| crystal | space group | functional | predicted band-gap energy [eV] |
|---|---|---|---|
| Zn3Ga2Te6 | R3, rhombohedral | an ML model of an optimally tuned hybrid with spin-orbit coupling | 1.89 |
| SrBe4SnO7 | F-43m, cubic | ML-hybrid DFT (HSE06) | 5.79 |
| Ga7Zr8SbO28 | P1 | ML-hybrid DFT (HSE06) | 4.09 |
| Y6Zn3Cu4Ge5O24 | Pnma, orthorhombic | ML-hybrid DFT (HSE06) | 2.71 |
| Ca2AlAsO6 | Ccce, orthorhombic | ML-hybrid DFT (HSE06) | 4.37 |
| Li2MnF5 | C2/c | ML-hybrid DFT (HSE06) | 4.11 |
| La3Zn2N6 | I4/mmm, tetragonal | ML-hybrid DFT (HSE06) | 0.00 |
| Rb2SnTe3O12 | R-3m, rhombohedral | ML-hybrid DFT (HSE06) | 2.78 |
| KRb3Be4Cd12As12 | P-1, triclinic | ML-G0W0 with spin-orbit coupling | 0.83 |
| KTlAg2Te2 | P-3m1, trigonal | ML-hybrid DFT (HSE06) | 1.21 |
| BaSrCr2O8 | P2_1/c, monoclinic | ML-hybrid DFT (HSE06) | 4.35 |
| Y2Hf3Al7Ge6 | P6_222, hexagonal | ML-hybrid DFT (HSE06) | 0.00 |
| InRuSi2 | P4/mmm, tetragonal | ML-hybrid DFT (HSE06) | 0.00 |
| LaSeCl | P2_1/c, monoclinic | ML-hybrid DFT (HSE06) | 3.21 |
| BaAg2SiTe3S | P-1 | ML-hybrid DFT (HSE06) | 1.23 |
| NaAlH10C17 | P2/c, monoclinic | ML-DD-r2SCANH | 2.56 |
| SrLa2YIn2 | P4_2/mcm, tetragonal | ML-hybrid DFT (HSE06) | 0.00 |
| K7ZnIn4Te8As11 | C2/c, monoclinic | ML-hybrid DFT (HSE06) | 1.71 |
| BiSCl | Pnma, orthorhombic | ML-G0W0 with spin-orbit coupling | 2.65 |
| Cd2VN3 | R-3m, rhombohedral | ML-evGW0 | 1.71 |
| Cs3Ag3As2 | R-3m | ML-hybrid DFT (HSE06) | 1.93 |
| C2H8FN4O4As | Cc | ML-hybrid DFT (HSE06) | 6.25 |
| LiBTe2 | P6_3/mmc, hexagonal | ML-hybrid DFT (HSE06) | 1.06 |
| BaCu6Ga2 | P4/mmm | ML-hybrid DFT (HSE06) | 0.00 |